Machine-learned estimates follow: all values approximate what the named method would give, and none is a calculation or measurement. Some random noise has been added.

For the B_i defect trapped by a vacant site bordered by three Al in substitutional positions in diamond cubic Si (Fd-3m) (remark: all defects neutral), the ML-estimated HSE06 binding energy of the added interstitial is about 4.6 eV.
For the Ga-on-Si substitution located at the Si(100)/Zn boundary (remark: an idealized interface), we find the ML-estimated r2SCAN dopant segregation energy (best interface site relative to the semiconductor interior, negative if the interface is preferred) to be -1.0 eV.
Note that the ML-estimated HSE06 association energy for neutral defects (> 0 is attractive) for the (V_{W} + Sb_{W}) complex in tungstenite (tungsten disulfide) (P6_3/mmc, No. 194) is 0.68 eV.
Evaluating the association energy (neutral defects, positive = bound) for the nitrogen-cobalt pair (NSi–CoSi) in diamond cubic Si with ML-estimated HSE06 gives 1.74 eV.
The value we adopt for the ML-estimated r²SCAN+rVV10 relaxed work of separation (impurity left on the energetically preferred surface) of a layer of Al(111) on a substrate of YB6(111) (calcium hexaboride structure) with Si at a dose of 1.0e15 cm^-2 sandwiched between them (remark: this method has passed no lab check, and failed one on pairs that react) is 1.5 J/m2.
The binding energy (positive if they attract) (between neutral defects) that ML-estimated HSE06 assigns to an interstitial nitrogen atom adjacent to an interstitial iron atom in bromellite (BeO) is 5.6 eV.
This section concerns Pd(111) in contact with OsO2(110) (rutile structure) across an interface containing 6.6 Cl atoms per square nanometre (remark: not checked against measurements), whose interfacial work of separation (both surfaces relaxed, impurity retained by the one that binds it more strongly) in ML-estimated r2SCAN is 0.9 J/m2.
The ML-estimated r2SCAN value of the segregation energy (negative when the best interface site is more stable than a site inside the semiconductor) for the Pd (fcc)/SiGe(110) heterointerface hosting a single vanadium interstitial (remark: an idealized interface) is -2.96 eV.
For the Ni interstitial placed at the Pd2As-on-Si(100) interface (remark: an idealized interface), ML-estimated r2SCAN gives the interface segregation energy as about -0.9 eV.
[ML-estimated r2SCAN] The solute segregation energy (energy with the dopant at its preferred interface site less that with it in the semiconductor) for an interstitial S atom in the interfacial region of Ni3Sn4/Si(111) (remark: an idealized interface) is -2.30 eV.
The solute segregation energy (energy with the dopant at its preferred interface site less that with it in the semiconductor) that ML-estimated r2SCAN assigns to a substitutional P atom sitting between the Mg (hcp) film and the SiGe(100) surface (remark: an idealized interface) is -3.06 eV.
When interstitial S held at a vacancy whose nearest neighbours include one P in diamond cubic Si (No. 227) (remark: all defects neutral) is treated with ML-estimated HSE06, the stepwise interstitial binding energy is about 4.83 eV.
The ML-estimated r²SCAN+rVV10 number for the work of separation after relaxation of the Y(0001)-on-MoB(112) (α-MoB structure) interface carrying N at 2.6 atoms per nm² (remark: this method has passed no lab check, and failed one on pairs that react) is about 3.08 J/m2.
